These calculated values have been blurred a little, so none is exact

α-Al2O3 (R-3c), C on O's site next to C on O's site
functional: approximate HSE
remark: C_O–C_O(+8) may not be converged; C_O–C_O(+6) may not be converged; the host may rearrange around C_O–C_O(+8); a level of C_O–C_O may be missing
(+8/+6) thermodynamic transition level below the conduction band edge: 7.55 eV

InGaZnO4 (P2/m), Li on Zn's site next to interstitial F, an ordered alloy
functional: approximate HSE
remark: Li_Zn–F_i(0) can rearrange into a lower defect; Li_Zn–F_i can rearrange into a lower defect; F_i can rearrange into a lower defect
association energy for Li_{Zn}⁰ + F_{i}⁰ → (Li_{Zn}-F_{i})⁰ (positive = bound): 0.52 eV